The numbers that follow are not calculations or measurements: all are machine-learned estimates of what the specified method would give. Some random noise has been added.

Entry for the Ag(111)/Ta-ended tungsten carbide-structured TaN(10-11) interface after the addition of 14.2 Zr atoms per square nanometre (remark: this method has passed no lab check, and failed one on pairs that react): ML-predicted r²SCAN+rVV10 interfacial work of separation = 2.8 J/m^2.
Checked the ML-predicted r²SCAN relaxed separation work (lower of the values for leaving the impurity on the film or on the substrate) for Au(111) in contact with LaGaO3(010) across an interface containing S at a dose of 1.2e15 cm^-2 (remark: not checked against measurements) and got 0.29 J/m^2.
The short answer is that the ML-predicted r²SCAN relaxed separation work for Zn(0001) on LaScO3(100) with 7.3e14 B atoms per square centimetre between them (remark: not checked against measurements) is 0.61 J/m^2.
The table lists the ML-predicted r²SCAN+rVV10 relaxed work of separation (impurity left on the energetically preferred surface) for TiN(001) on tungsten carbide-structured TaN(10-10) with 11.9 Cl atoms per square nanometre trapped beneath the film (remark: this method has passed no lab check, and failed one on pairs that react) as 2.15 J/m^2.
Within the ML-predicted r²SCAN approximation, the relaxed adhesion energy (work per area to split the interface, minimized over which surface keeps the impurity) for Fe(110) deposited over 13.8 atoms/nm² of Cl on BaO-ended BaSnO3(001) (remark: not checked against measurements) takes the value 0.1 J/m^2.
In the ML-predicted r²SCAN description of an overlayer of Zn(0001) on LaScO3(100) with 6.6e14 atoms/cm² of B at the buried interface (remark: not checked against measurements), the relaxed adhesion energy (work per area to split the interface, minimized over which surface keeps the impurity) is about 1.2 J/m^2.
If you need the work of separation (relaxed, with the impurity staying on whichever surface gives the lower energy) for a film of In(101) on TiSi(001) with Cl at a dose of 2.5e14 cm^-2 at the interface (remark: not checked against measurements), ML-predicted r²SCAN gives about 1.0 J/m^2.
In the ML-predicted r²SCAN description of a film of Pd(111) on polar orthorhombic hafnia-structured HfO2(210) with 1.3e15 atoms/cm² of P at the interface (remark: not checked against measurements), the work of separation is 0.35 J/m^2.
Entry for a layer of Ir(001) on a substrate of YVO4(100) with 2.2 Al atoms per square nanometre sandwiched between them (remark: not checked against measurements): ML-predicted r²SCAN relaxed separation energy per unit area = 0.8 J/m^2.
For Ce(001) on Ta2C(01-11) with C at 0.80 monolayer coverage where the two meet (remark: this method has passed no lab check, and failed one on pairs that react), the interfacial work of separation expected from ML-predicted r²SCAN+rVV10 is about 3.4 J/m^2.
If you need the interfacial work of separation for Au(001) on baddeleyite-structured HfO2(-111) with 13.7 Mn atoms per square nanometre between them (remark: not checked against measurements), ML-predicted r²SCAN gives 1.0 J/m^2.
